C$_{4}$H$_{3}$N$_{3}$O in #33 by ML-hybrid DFT (HSE06) → estimated E$_{g}$ (with SOC) 4.49 eV
Fm-3m NdTe(100) on P6/mmm La10Si8O3(10-10) by ML-r2SCAN+rVV10 → Φ(NdTe) − Φ(La$_{10}$Si$_{8}$O$_{3}$) 0.22 eV
InSbTe$_{2}$ in #11 by ML-r2SCAN+rVV10 → worst-axis ρ$_{0λ}$ 121 ×10⁻¹⁶ Ω m²
Ti14AlAs in P4/mmm by ML-DFT (r2SCAN) → estimated E$_{g}$ (with SOC) 0.00 eV
MgBeSe$_{2}$ in #31 by ML-r2SCAN+rVV10 and r2SCAN → stiffness matrix element C$_{33}$ 108 GPa
Sc$_{2}$Ir$_{2}$Zn$_{3}$Al in #8 by ML-DFT (r2SCAN) → interband part of Im ε(ω) at a photon energy of 1 eV 33.6
Rb$_{3}$Zn$_{2}$HF$_{6}$ in #139 by ML-r2SCAN shifted to the HSE06 gap → refractive index n in the crystallographic c direction at λ = 589 nm 1.54
Ga$_{3}$CoNi$_{3}$As$_{2}$ in #44 by ML-DFT (r2SCAN) → spin polarisation at the Fermi level -1 %
HfOS in P21/m by ML-r2SCAN+rVV10 → stiffness matrix element C$_{66}$ 57.1 GPa
SrCdAs$_{2}$O$_{7}$ in #2 by ML-DFT (r2SCAN) → electron m* (∥ c) 0.39 m_0
NiAgAl2 in P4/mmm by ML-DFT (r2SCAN) → reflectivity (450 nm) 57.4 %
CuSe in #59 by ML-r2SCAN+rVV10 → λ at the reflectance dip 444 nm